Estimated by a model fitted to DFT

| Formula | Method | Remark | Work of separation [J/m²] |
|---|---|---|---|
| PrH₂(110)/ZrPtGe(100) stack | estimated r2SCAN+rVV10 | - | 2.2 |
| F-43m NiMnSb(110) on R-3m B6P(10-11) | estimated r2SCAN+rVV10 | this method failed a lab check: work of separation | 2.8 |
| RuO₂(110)/YCuO₂(112̄2) stack | estimated r2SCAN+rVV10 | this method failed a lab check: work of separation | 1.8 |
| Cs(110)/MgRh₂O₄(110) stack | estimated r2SCAN+rVV10 | this method failed a lab check: work of separation | 1.8 |
| RuB₂(001)/trigonal SiO₂(011̄1) stack | estimated r2SCAN+rVV10 | this method failed a lab check: work of separation | 1.8 |
| IrO₂(100)/Sr₃GaN₃(101̄1) stack | estimated r2SCAN+rVV10 | this method failed a lab check: work of separation | 1.6 |
| BaWO₄(001)/Ca₂ZnN₂(001) stack | estimated r2SCAN+rVV10 | - | 0.6 |
| Mo(110) in contact with graphite-type C(0001) | estimated r2SCAN+rVV10 | this method failed its lab check | 0.9 |